Rough figures, taken from calculations and perturbed at random

Crystal & Space group & System & Theory & Remark & Result \\
\hline
WS2 & P63/mmc & mobile interstitial Mn with charge 0, bulk 2H, unpaired electrons: 3 & approximate r2SCAN & In r2SCAN, at the highest saddle, 1.0 electrons are in levels that lie above the host's conduction edge or under 0.15 eV below it, so they may be the host's, and the defect may not hold this charge there & migration barrier (within the (0 0 1) plane) 0.43 eV \\
Si-I & - & B on Si's site next to Te on Si's site & approximate HSE06 & - & pair binding energy for a Fermi level at mid-gap 1.01 eV \\
quartz (SiO2) & P3221 & F at an interstitial site with Ge occupying one Si site as its nearest neighbour & approximate HSE06 & Ge_Si–F_i can rearrange into a lower defect & 0/-1 charge-state transition energy above the VBM 1.96 eV \\
monoclinic HfO2 & - & Al replacing a Hf atom paired with substitutional Ca on the Hf sublattice & approximate HSE06 & the host may rearrange around Al_Hf–Ca_Hf(0); the host may rearrange around Ca_Hf(0) & binding energy with pair and constituents neutral 0.74 eV \\